Machine-learning estimates, not calculations

When PtIn<sub>2</sub> (110) [Fm-3m]/BaBiO<sub>3</sub> (010) [C2/m] is calculated with estimated r²SCAN+rVV10 (remark: this method failed a lab check: work of separation), the work of separation is 1.68 J/m².
When Fd-3m HfW2(100) on Pbcn V2C(110) is calculated with estimated r²SCAN+rVV10, the work of separation is 5.51 J/m².
We ran estimated r²SCAN+rVV10 on Ag (110) [Fm-3m]/TaRuSb (110) [F-43m] (remark: this method failed a lab check: work of separation) and found that its work of separation is 2.1 J/m².
When TaO<sub>2</sub> (100) [P4<sub>2</sub>/mnm]/In (110) [I4/mmm] is calculated with estimated r²SCAN+rVV10, the work of separation is 0.47 J/m².
When NbB (111) [Cmcm]/K (110) [Im-3m] is calculated with estimated r²SCAN+rVV10, the work of separation is 1 J/m².
We ran estimated r²SCAN+rVV10 on Ta (110) [Im-3m]/BeO<sub>2</sub>H<sub>2</sub> (001) [P2<sub>1</sub>2<sub>1</sub>2<sub>1</sub>] (remark: this method failed a lab check: work of separation) and found that its work of separation is 0.85 J/m².
We ran estimated r²SCAN+rVV10 on NbN (10-11) [P-6m2]/NiGe (001) [Pnma] and found that its work of separation is 2.98 J/m².
When TmIn<sub>3</sub> (100) [Pm-3m]/CaPtO<sub>3</sub> (001) [Cmcm] is calculated with estimated r²SCAN+rVV10 (remark: this method failed a lab check: work of separation), the work of separation is 3.09 J/m².